# Values estimated by a neural network for materials that may not exist (not simulated directly)

Calculations on C on As's site in CsMgInAs2 in C2/m with ML-r2SCAN+rVV10 with HSE06 band edges (remark: further charges may be stable) yield an ε(0/-1) − E_v of 0.30 eV.

Calculations on orthorhombic NiSi(001) on a cubic GaSb(110) substrate with ML-r2SCAN+rVV10 (remark: this method failed a lab check) yield an interface separation energy of 1.46 J/m^2.

Calculations on a V_Sb center in ordered Ga₀.₁₂₅Al₀.₈₇₅Sb in F4̄3m, cubic (in the growth that favours it most) with ML-r2SCAN+rVV10 with HSE06 band edges (remark: further charges may be stable) yield a formation energy with the Fermi level at midgap of 3.19 eV.

With ML-r2SCAN, we obtain for Co₂ZrBi in P6₃/mmc, hexagonal (remark: without LO-TO splitting) an ω_max(Γ) of 237 cm^-1.

With ML-r2SCAN, we obtain for melt-quenched amorphous Ti₀.₅Ge₀.₃₂Si₀.₁₈O₂ (remark: a learned potential made the glass) a static relative permittivity ε_r of 11.4.

With ML-HSE06 + spin-orbit coupling, we obtain for the Al₀.₄₃₇₅Ga₀.₅₆₂₅As/GaAs₀.₉₃₇₅P₀.₀₆₂₅ heterojunction, (110) orientation, at the in-plane lattice constant of Ge (remark: this method failed a lab check) a conduction band lineup (second layer measured from the first layer) of -0.34 eV.

With ML-r2SCAN, we obtain for V₃MnN in Cmcm, orthorhombic (remark: without LO-TO splitting) an ω_max(Γ) of 634 cm^-1.

Calculations on a Na₂Hf₃Cr₂Si₄C₁₂(022̄1) slab in R3, rhombohedral with ML-r2SCAN yield an electron work function of 3.88 eV.

With ML-HSE06 + spin-orbit coupling, we obtain for the Si₀.₂₈₁₂₅Ge₀.₇₁₈₇₅/Zn₀.₄₃₇₅Cd₀.₃₁₂₅Mg₀.₂₅Se heterojunction, (001) orientation, at the in-plane lattice constant of Zn₀.₆₂₅Cd₀.₃₇₅Se (remark: this method failed a lab check) a conduction band lineup (second layer measured from the first layer) of 0.10 eV.

With ML-HSE06 on a learned potential's paths, we obtain for gallium vacancy (V_Ga) diffusion in Ga₂S₃ in Ia3̄, cubic (ion charge: 3, path: the easiest) an E_mig of 0.90 eV.

Calculations on a Pb₃In₂Te₆(112̄4) slab in P3₁12, trigonal with ML-r2SCAN+rVV10 yield an E_vac − E_VBM of 5.23 eV.

Calculations on a dilute P solute in Mg in I41/amd with ML-r2SCAN yield an impurity solution energy relative to its pure element of -0.86 eV.